All values below are estimates from a machine-learned model of what the named method would give, not calculations or measurements. Some random noise has been added.

ML-estimated r2SCAN | the Yb3Si5/Ge(001) heterointerface hosting one Au atom in an interstitial position (remark: an idealized interface) | best-site segregation energy | -2.4 eV
According to ML-estimated HSE06, the incremental interstitial binding energy for the Ta_i defect held at a vacant site bordered by two N in substitutional positions in Si (Fd-3m) (remark: all defects neutral) equals 2.25 eV.
ML-estimated r2SCAN+rVV10 | the Bi(0001)-on-N-ended tungsten carbide-type TaN(10-12) interface carrying Cl at 1.83 monolayer coverage (remark: this method has passed no lab check, and failed one on pairs that react) | work of separation after relaxation | about 0.9 J/m2
For the Ni(001)/SrO-ended SrTiO3(001) (cubic perovskite structure) stack with N at an areal density of 4.0 nm^-2 between the layers (remark: not checked against measurements), we find the ML-estimated r2SCAN work of adhesion (energy per area to part the interface into relaxed surfaces, leaving the impurity where the energy is lower) to be about 0.85 J/m².
Evaluating the neutral-pair binding energy for the nearest-neighbour configuration of a substitutional W atom and the Au_i defect in silicon with ML-estimated HSE06 gives 2.9 eV.
